At room temperature, SbPb2S2Br3 has an ML-estimated band gap of 2.2 eV.
The ML-estimated volume resistivity characteristic of Cs(CoP)2 is 55 microhm-centimetres.
material=PbYO2Br, property=ML-estimated band gap energy, value=3.57 electron volts
The ML-estimated ε_∞ of TlI0.8Br0.2 is roughly 6.4.